Within an ML model of a dielectric-dependent hybrid with spin–orbit coupling, a Ca0.5Pb0.5Zr0.75Hf0.25O3/Ba0.5Sr0.5TiO3 heterostructure grown on SrSnO3(001) (remark: this method failed a lab check) is found to have a conduction band offset ΔEc (positive if lower in the first layer) of -1.89 eV.

V4SiSe8 [F-43m] was studied in ML-r2SCAN meta-GGA, where its E_f equals -0.87 eV/atom.

Within ML-HSE06 hybrid DFT, Rh19S30 [P-1] is found to have a predicted energy band gap of 0.00 eV.

Ca3Cu3Zn [Pbca] was studied in ML-r2SCAN meta-GGA, where its modulus of rigidity equals 20.0 GPa.